ML-r2SCAN+rVV10 gives 2L-TaRuTe₄ (remark: this method failed a lab check) a separation energy per unit area of 0.365 J/m².

ML-r2SCAN+rVV10 gives 2L-HfZrS₆ (remark: this method failed a lab check) a separation energy per unit area of 0.325 J/m².

ML-r2SCAN+rVV10 gives 1T′-TaSe₂ (bilayer) (remark: this method failed a lab check) a separation energy per unit area of 0.359 J/m².

ML-r2SCAN+rVV10 gives bilayer SrBr2 (remark: this method failed a lab check) a separation energy per unit area of 0.219 J/m².

ML-r2SCAN+rVV10 predicts that 2L-Sb₂TeSe₂ (remark: this method failed a lab check) has a separation energy per unit area of 0.311 J/m².

ML-r2SCAN+rVV10 predicts that 2L-TaNi₂Te₂ (remark: this method failed a lab check) has a separation energy per unit area of 0.371 J/m².

ML-r2SCAN+rVV10 gives 2L-TaCo₂Te₃ (remark: this method failed a lab check) a separation energy per unit area of 0.346 J/m².

ML-r2SCAN+rVV10 gives 2L-FeAgP₂Se₆ (remark: this method failed a lab check) a separation energy per unit area of 0.269 J/m².

ML-r2SCAN+rVV10 predicts that 2L-Nb₄Sn₂PtSe₁₂ (remark: this method failed a lab check) has a separation energy per unit area of 0.337 J/m².

ML-r2SCAN+rVV10 predicts that 2L-CaHI (remark: this method failed a lab check) has a separation energy per unit area of 0.229 J/m².

ML-r2SCAN+rVV10 predicts that 2L-AgInP₂Se₆ (remark: this method failed a lab check) has a separation energy per unit area of 0.266 J/m².

ML-r2SCAN+rVV10 gives bilayer Bi2S2O (remark: this method failed a lab check) a separation energy per unit area of 0.351 J/m².

ML-r2SCAN+rVV10 gives 2L-TlGeTe₃ (remark: this method failed a lab check) a separation energy per unit area of 0.318 J/m².

ML-r2SCAN+rVV10 gives 2L-VRuTe₄ (remark: this method failed a lab check) a separation energy per unit area of 0.383 J/m².

ML-r2SCAN+rVV10 predicts that 2L-YSe₃ (remark: this method failed a lab check) has a separation energy per unit area of 0.372 J/m².

ML-r2SCAN+rVV10 predicts that 2L-HoAgP₂Se₆ (remark: this method failed a lab check) has a separation energy per unit area of 0.257 J/m².

ML-r2SCAN+rVV10 predicts that 2L-NaNbCl₆ (remark: this method failed a lab check) has a separation energy per unit area of 0.219 J/m².

ML-r2SCAN+rVV10 predicts that bilayer CrPS4 (remark: this method failed a lab check) has a separation energy per unit area of 0.254 J/m².

ML-r2SCAN+rVV10 gives 2L-CuSbSe₂F (remark: this method failed a lab check) a separation energy per unit area of 0.370 J/m².

ML-r2SCAN+rVV10 predicts that 2L-Ta₃Te₄ (remark: this method failed a lab check) has a separation energy per unit area of 0.391 J/m².

ML-r2SCAN+rVV10 predicts that bilayer Nb2PtSe6 (remark: this method failed a lab check) has a separation energy per unit area of 0.354 J/m².

ML-r2SCAN+rVV10 predicts that 2L-TiVS₄ (remark: this method failed a lab check) has a separation energy per unit area of 0.344 J/m².

ML-r2SCAN+rVV10 predicts that bilayer ZnSO3(H2O) (remark: this method failed a lab check) has a separation energy per unit area of 0.365 J/m².

ML-r2SCAN+rVV10 predicts that 2L-IrZrSe₄ (remark: this method failed a lab check) has a separation energy per unit area of 0.364 J/m².